Machine-learning estimates, not calculations

ML-predicted HSE06 predicts that a nearest-neighbor pair of Sn in place of one Ga atom and substitutional Ag on the Ga sublattice in β-Ga2O3 has an equilibrium binding energy at the conduction band's bottom of 0.85 eV.

estimated HSE06 predicts that a vacant S site beside Al replacing a W atom in bulk 2H-WS2 has a binding energy (positive if they attract) (between neutral defects) of 0.42 eV.

ML-predicted HSE06 gives an As_Si substitution paired with rhenium on the silicon site in α-quartz SiO2 an equilibrium binding energy at mid-gap of 0.9 eV.

surrogate HSE06 predicts that a single Cr interstitial with Y on the Hf sublattice as its nearest neighbour in monoclinic HfO2 (P21/c) has a binding energy of the -3 complex of -0.2 eV.

surrogate HSE06 predicts that a Mg atom occupying a Zr site paired with Na substituting for Zr in m-ZrO2 has a complex binding energy for total charge -3 of 0.49 eV.

ML-predicted HSE06 predicts that substitutional rhenium on the gallium sublattice next to a Be_i interstitial in wurtzite GaN has a defect-pair binding energy for Re_Ga(-1) + Be_i(+2) → Re_Ga–Be_i(+1) of 1.72 eV.

ML-HSE06 predicts that B in place of one Si atom next to Fe in place of one Si atom in β-Si3N4 has an energy gain upon B_Si(0) + Fe_Si(+1) → B_Si–Fe_Si(+1) of 0.52 eV.

surrogate HSE06 predicts that the Cl interstitial and interstitial N on neighbouring sites in wurtzite AlN has a fixed-charge binding energy for Cl_i(-1) + N_i(-1) → Cl_i–N_i(-2) of 0.47 eV.

ML-predicted HSE06 predicts that a complex of cadmium in place of one boron atom and an arsenic vacancy in cubic BAs has a binding energy of the complex formed via Cd_B(0) + v_As(+1) → Cd_B–v_As(+1) of 2.7 eV.

ML-estimated HSE06 predicts that an empty C lattice site as a nearest neighbour of Cl at an interstitial site in 4H-SiC has a pair binding energy (v_C(0) + Cl_i(-1) → v_C–Cl_i(-1)) of 3.37 eV.

surrogate HSE06 predicts that As on Al's site next to interstitial F in α-Al2O3 has a fixed-charge binding energy (q = +2) of 0.08 eV.

ML-HSE06 gives F occupying one N site and Cu at a site normally held by B side by side in BN (F-43m) a pair binding energy at total charge +1 of 3.16 eV.

ML-HSE06 predicts that P on Ge's site next to Zn on Ge's site in diamond-cubic Ge has a complex binding energy with E_F at the conduction band's bottom of 0.9 eV.

estimated HSE06 gives a complex of the Se-on-P substitution and an interstitial K atom at nearest-neighbour separation in zinc-blende InP a binding energy when E_F lies at the valence band's top of -0.37 eV.

ML-predicted HSE06 predicts that the first-neighbour pair formed by Ni at a site normally held by In and Sc occupying one In site in cubic In2O3 has a defect-pair binding energy for Ni_In(+1) + Sc_In(+1) → Ni_In–Sc_In(+2) of 0.11 eV.

ML-estimated HSE06 predicts that Si on Cu's site next to Si on Cu's site in Cu2O (Pn-3m) has an energy lowering upon pairing, Si_Cu(0) + Si_Cu(+1) → Si_Cu–Si_Cu(+1) of 0.18 eV.

ML-HSE06 gives a complex of the C_i defect and Cl at a site normally held by As at nearest-neighbour separation in ZB GaAs a binding energy (positive if they attract) (Cl_As(+2) + C_i(0) → Cl_As–C_i(+2)) of 0.75 eV.

ML-predicted HSE06 gives Sr substituting for In beside a Hf_In substitution in crystalline InGaZnO4, with Ga and Zn ordered in rows a fixed-charge binding energy (q = +1) of 0.24 eV.

ML-HSE06 gives Ga substituting for Zn and Hf substituting for Zn on neighbouring sites in wurtzite ZnO a binding energy evaluated at the conduction band's bottom of -0.87 eV.

ML-estimated HSE06 predicts that Te on O's site next to a vacancy of O in zircon, ZrSiO4 has a binding energy for all-neutral constituents of 1.01 eV.

surrogate HSE06 predicts that Si at a Sn site next to a Sn vacancy in litharge-type SnO has a charge-conserving binding energy for Si_Sn(0) + v_Sn(-2) → Si_Sn–v_Sn(-2) of 0.19 eV.

ML-HSE06 gives Cu on the Ga sublattice in the first coordination shell of an extra Cl atom between lattice sites in CuAu-type InGaAs2 (an ordered alloy) a binding energy (positive if they attract) (Fermi level at mid-gap) of 1.02 eV.

ML-HSE06 predicts that a nearest-neighbor pair of a H atom at an interstitial site and Zr on the Mo site in 2H-MoS2 (P63/mmc) has a binding energy at E_F = the conduction band's bottom of 0.34 eV.

ML-predicted HSE06 gives the Pd_C substitutional defect as a nearest neighbour of substitutional As on the C site in cubic diamond (C) a binding energy for As_C(+1) + Pd_C(0) → As_C–Pd_C(+1) of 0.07 eV.

ML-HSE06 predicts that an extra Cl atom between lattice sites and substitutional Al on the Si site side by side in diamond cubic Si (Fd-3m) has a binding energy in the neutral charge state of 2.07 eV.

ML-HSE06 predicts that an extra H atom between lattice sites adjacent to the H_i defect in cubic Y2O3 (Ia-3) has a binding energy (positive if they attract) (H_i(+1) + H_i(+1) → H_i–H_i(+2)) of -0.22 eV.

estimated HSE06 predicts that a nearest-neighbor pair of a Co atom at an interstitial site and substitutional Be on the Ge sublattice in rutile GeO2 has a binding energy of the +3 complex of 1.98 eV.

ML-predicted HSE06 predicts that the first-neighbour pair formed by Hf at a site normally held by O and Mg substituting for Hf in hafnon (HfSiO4) has a reaction energy gain for Hf_O(-2) + Mg_Hf(-2) → Hf_O–Mg_Hf(-4) of -0.76 eV.

ML-estimated HSE06 gives N on Se's site next to Re on W's site in bulk 2H-WSe2 a Fermi-level-dependent binding energy at the valence band's top of 0.07 eV.

ML-predicted HSE06 gives a hydrogen interstitial beside a chlorine atom occupying a nitrogen site in Si2N2O (Cmc21) an association energy for Cl_N(+2) + H_i(+1) → Cl_N–H_i(+3) of -1.06 eV.

surrogate HSE06 predicts that C at a site normally held by Si in the first coordination shell of an extra Fe atom between lattice sites in zinc-blende SiGe (F-43m) (an ordered alloy) has a binding energy (positive if they attract) (C_Si(0) + Fe_i(0) → C_Si–Fe_i(0)) of 0.07 eV.